Surrogate-model predictions

1. quartz-type GeO2, S_i [-2]: surrogate r2SCAN rate-limiting migration barrier 0.47 eV
2. orthorhombic Si2N2O, Ga_i in the -1 charge state: ML-estimated r2SCAN migration enthalpy 0.9 eV
3. C (space group Fd-3m), C-site O with an adjacent C vacancy with charge -2, diamond-cubic: ML-estimated HSE06 activation energy for migration 6.1 eV
4. SiC (space group F-43m), K_C-V_C pair, q = -2, 3C: surrogate r2SCAN long-range migration barrier 4.47 eV
5. ZnSe, Zr atom at an interstitial site [+4], zinc-blende: estimated HSE06 migration barrier 1.81 eV
6. BeO (space group P63mc), Y on the Be site paired with a Be vacancy carrying total charge -1, wurtzite: estimated r2SCAN migration barrier 2.51 eV
7. Ge (space group Fd-3m), Ru(i) in the +1 charge state, diamond-cubic: ML-HSE06 long-range migration barrier 0.62 eV
8. ZnTe, As on the Te site paired with a Te vacancy with charge -1, zinc-blende: ML-estimated r2SCAN migration energy 2.01 eV
9. fluorite CaF2, mobile interstitial Au with charge -1: ML-r2SCAN energy barrier for diffusion (excluding formation) 1.19 eV
10. In2O3 (space group Ia-3), C migration by the vacancy mechanism, bixbyite, on In's site, paired with a vacancy of In, charge -2: surrogate r2SCAN migration enthalpy 2.57 eV
11. AlAs, Cl_As–V_As complex with charge +3, zinc-blende: surrogate r2SCAN long-range migration barrier 2.36 eV
12. TiSi2 (space group Fddd), Mg on Si moving with a neighbouring V_Si, C54: ML-r2SCAN activation energy for migration 1.34 eV
13. Y2O3 (space group Ia-3), S migration by the interstitial mechanism, bixbyite, charge -2: ML-estimated HSE06 migration enthalpy 1.6 eV
14. InP, Cl_P with a neighbouring V_P with charge +3, zinc-blende: estimated r2SCAN rate-limiting migration barrier 2.21 eV
15. GaSb (space group F-43m), Zr interstitial in charge state +1, zinc-blende: estimated r2SCAN migration barrier 1.71 eV
16. BAs (space group F-43m), mobile interstitial Hf in the +4 charge state, zinc-blende: estimated r2SCAN activation energy for migration 2.72 eV